Predictions of a model fitted to DFT for real and hypothetical materials:

an ML model of a dielectric-dependent hybrid + spin-orbit coupling gives the PbHfO3/Ba0.5Sr0.5HfO3 heterojunction (substrate: SrSnO3(001)) (remark: this method failed a lab check) a band offset CBM(Ba0.5Sr0.5HfO3) − CBM(PbHfO3) of 1.39 eV.
ML-r2SCAN+rVV10 with HSE06 band edges predicts that the orthorhombic BaPdS2(110)/monoclinic MgWO4(010) interface has a band offset VBM(BaPdS2) − VBM(MgWO4) of 3.33 eV.
ML-PBEsol+U gives KGdPdO3 (potassium gadolinium palladium oxide) (C2/m) an ε(0) of 14.2.
ML-r2SCAN meta-GGA predicts that Sn4As3 on ZnS(110) has an areal energy density of the interface of 0.67 J/m².